Machine-learning estimates, not calculations

[ML-hybrid DFT (HSE06)] beta-Si3N4 [P63/m], Fe on Si's site next to Si on N's site (remark: shallow levels aren't counted): (−2/−3) CTL above the VBM = 4.77 eV
[ML-predicted hybrid DFT (HSE06)] InGaZnO4 (IGZO) [P2/m, No. 10], hydrogen-tellurium pair (H(i)–Te(O)), alloy with ordered site occupancy (remark: shallow levels aren't counted): (+5/+3) CTL above the VBM = 0.1 eV
[ML-predicted hybrid DFT (HSE06)] cubic indium(III) phosphide [F-43m, No. 216], arsenic-arsenic pair (AsIn–AsIn): E_b for Fermi energy at the conduction band edge (positive = bound) = 0.36 eV
[surrogate hybrid DFT (HSE06)] 4H-silicon carbide [P63mc, No. 186], sulfur-manganese pair (SC–MnSi) (remark: shallow levels aren't counted): (+2/+1) CTL above the VBM = 0.47 eV
[surrogate DFT (r2SCAN)] La2O3 [P-3m1], Br migration by the interstitial mechanism, hexagonal, charge -1: migration barrier = 0.84 eV
[estimated hybrid DFT (HSE06)] rhombohedral perovskite lanthanum aluminum oxide, fluorine-copper pair (FO–CuAl) (remark: shallow levels aren't counted): (+1/0) CTL above the VBM = 0.93 eV
[ML-predicted hybrid DFT (HSE06)] α-quartz SiO2 [P3221], C on O's site next to interstitial O: E_b for (C(O)–O(i))× formed from C(O)× + O(i)× (positive = bound) = 4.55 eV
[ML-estimated hybrid DFT (HSE06)] alpha-aluminium oxide [R-3c, No. 167], sodium-nitrogen pair (Na(i)–N(O)): E_b for neutral defects (positive = bound) = 5.79 eV
[estimated hybrid DFT (HSE06)] zircon (ZrSiO4), selenium-gallium pair (SeO–GaSi): E_b for neutral defects (positive = bound) = 1.61 eV
[ML-estimated hybrid DFT (HSE06)] wurtzite beryllia, hydrogen-carbon pair (H(i)–C(Be)) (remark: shallow levels aren't counted): (+3/+1) CTL above the VBM = 2.64 eV
[surrogate hybrid DFT (HSE06)] rock-salt magnesia [Fm-3m, No. 225], interstitial sodium diffusion, 1+ charge state: migration barrier = 1.01 eV
[ML-predicted hybrid DFT (HSE06)] cubic boron arsenide, hydrogen-phosphorus pair (H(i)–P(As)) (remark: shallow levels aren't counted): (+1/0) CTL above the VBM = 0.61 eV
[ML-estimated DFT (r2SCAN)] Si2N2O [Cmc21], Mn migration by the interstitial mechanism, orthorhombic, charge 0: migration barrier = 0.41 eV
[surrogate hybrid DFT (HSE06)] tungstenite (tungsten disulphide) [P63/mmc, No. 194], iron-silicon pair (Fe(i)–Si(W)): E_b for (Si(W)–Fe(i))′ formed from Si(W)′′ + Fe(i)• (positive = bound) = 1.48 eV
[estimated hybrid DFT (HSE06)] 2H-MoS2 [P63/mmc], Na on Mo's site next to interstitial F: E_b for neutral defects (positive = bound) = 1.07 eV
[surrogate hybrid DFT (HSE06)] wurtzite GaN [P63mc], interstitial Co next to interstitial Ga: E_b for (Co(i)–Ga(i))••••• formed from Co(i)•• + Ga(i)••• (positive = bound) = -1.94 eV
[ML-hybrid DFT (HSE06)] quartz-type germanium oxide, lithium-silver pair (Li(i)–Ag(Ge)) (remark: shallow levels aren't counted): (+1/0) CTL above the VBM = 0.94 eV
[ML-predicted hybrid DFT (HSE06)] diamond cubic silicon [Fd-3m, No. 227], complex formed by a vanadium interstitial defect and substitutional antimony: E_b for (Sb(Si)–vanadium(i))• formed from Sb(Si)• + vanadium(i)× (positive = bound) = 0.15 eV
[ML-estimated hybrid DFT (HSE06)] zincite (zinc(II) oxide), hydrogen-selenium pair (H(i)–Se(O)): E_b for (Se(O)–H(i))• formed from Se(O)× + H(i)• (positive = bound) = 0.09 eV
[ML-predicted hybrid DFT (HSE06)] zinc-blende gallium(III) phosphide [F-43m, No. 216], interstitial arsenic diffusion, 1+ charge state: migration barrier = 0.77 eV
[surrogate hybrid DFT (HSE06)] HfO2 (hafnium dioxide) [Pca21, No. 29], scandium-phosphorus pair (ScHf–PO): E_b for neutral defects (positive = bound) = 2.46 eV
[ML-hybrid DFT (HSE06)] monoclinic gallia, lithium-sodium pair (Li(i)–Na(Ga)): E_b for neutral defects (positive = bound) = 3.94 eV
[estimated hybrid DFT (HSE06)] zinc-blende SiGe [F-43m], Ag on Ge's site next to Mg on Si's site, an ordered alloy: E_b for Fermi energy at the valence band edge (positive = bound) = 1.24 eV
[ML-hybrid DFT (HSE06)] monoclinic zirconium oxide [P21/c, No. 14], carbon-beryllium pair (CO–BeZr): E_b for (Be(Zr)–C(O))′′′′ formed from Be(Zr)′′ + C(O)′′ (positive = bound) = -0.81 eV